Q: What does ML-r²SCAN give for amorphous Hf58B38Ge4 oxide (remark: a learned potential made the glass)?
A: The DC dielectric constant is 12.4.

Q: What does ML-r²SCAN give for glassy 34.2Ta2O5-48.3ZrO2-17.4HfO2 (mol%) (remark: a learned potential made the glass)?
A: The DC dielectric constant is 20.4.

Q: What does ML-r²SCAN give for glassy 29.9Y2O3-51.9MgO-18.2SiO2 (mol%) (remark: a learned potential made the glass)?
A: The DC dielectric constant is 13.8.

Q: What does ML-r²SCAN give for amorphous B63Al29Zr8 oxide (remark: a learned potential made the glass)?
A: The DC dielectric constant is 5.72.

Task: estimate the ML-r²SCAN result for glassy 89.2HfO2-8.2ZrO2-2.6Nb2O5 (mol%) (remark: a learned potential made the glass).
Answer: DC dielectric constant 20.1

Task: estimate the ML-r²SCAN result for glassy 64.9SiO2-29.1B2O3-6.1Y2O3 (mol%) (remark: a learned potential made the glass).
Answer: DC dielectric constant 4.68

Q: What does ML-r²SCAN give for glassy Cr43B28N29 (3.254 g/cc) (remark: a learned potential made the glass)?
A: The DC dielectric constant is 13.4.

Q: What does ML-r²SCAN give for glassy 80.2HfO2-19.8Ga2O3 (mol%) (remark: a learned potential made the glass)?
A: The DC dielectric constant is 16.6.

Task: estimate the ML-r²SCAN result for amorphous Ge30Sb15Te38Se17 (remark: a learned potential made the glass).
Answer: DC dielectric constant 31.3

Task: estimate the ML-r²SCAN result for glassy Si0.56Ca0.27B0.11Al0.06O0.755N0.593 (remark: a learned potential made the glass).
Answer: DC dielectric constant 8.8

Task: estimate the ML-r²SCAN result for glassy 17Lu2O3-29.2TiO2-28.1SiO2-25.7ZnO (mol%) (remark: a learned potential made the glass).
Answer: DC dielectric constant 13.6

Q: What does ML-r²SCAN give for amorphous Sb49Mg39Al12 oxynitride with 11% N (remark: a learned potential made the glass)?
A: The DC dielectric constant is 15.0.

Q: What does ML-r²SCAN give for amorphous Al98Si2 oxynitride with 11% N (remark: a learned potential made the glass)?
A: The DC dielectric constant is 8.7.

Q: What does ML-r²SCAN give for glassy Si0.57Y0.43O0.296N0.992 (remark: a learned potential made the glass)?
A: The DC dielectric constant is 14.6.

Q: What does ML-r²SCAN give for melt-quenched amorphous Al14Ag86 (remark: a learned potential made the glass)?
A: The DC dielectric constant is 17.0.

Task: estimate the ML-r²SCAN result for amorphous La67Ti25Se8 oxide (remark: a learned potential made the glass).
Answer: DC dielectric constant 23.4